Machine-learning estimates, not calculations

ML-predicted HSE06 gives a Cl atom occupying an O site next to a missing Ti atom in rutile TiO2 in P42/mnm a pair binding energy at total charge 0 of 1.28 eV.
surrogate HSE06 predicts that F substituting for C paired with a single Ru atom replacing Si at nearest-neighbour distance in 4H-SiC in P63mc has a pair binding energy for a Fermi level at the conduction band's bottom of 2.09 eV.
estimated HSE06 gives a complex of Ca substituting for Zr and Mo on the Zr site in monoclinic ZrO2 a neutral-state association energy of 4.5 eV.
ML-predicted HSE06 gives a nearest-neighbor pair of a H_i interstitial and substitutional tungsten on the aluminum sublattice in sapphire (Al2O3) a pair binding energy at total charge -3 of 0.27 eV.
ML-HSE06 gives tungsten replacing a gallium atom beside calcium substituting for gallium in β-Ga2O3 a binding energy with pair and constituents neutral of 3.29 eV.
estimated HSE06 gives a single Mg atom replacing Hf paired with one As atom in place of a host O atom at nearest-neighbour distance in monoclinic HfO2 an equilibrium binding energy at mid-gap of 0.73 eV.
ML-predicted HSE06 predicts that Be on C's site next to interstitial Fe in C in Fd-3m has a binding energy (positive if they attract) (Be_C(-2) + Fe_i(+1) → Be_C–Fe_i(-1)) of 3.56 eV.
ML-estimated HSE06 predicts that Be on the In sublattice in the first coordination shell of one W atom in place of a host In atom in bixbyite In2O3 has a binding energy (positive if they attract) (Be_In(-1) + W_In(+3) → Be_In–W_In(+2)) of 1.45 eV.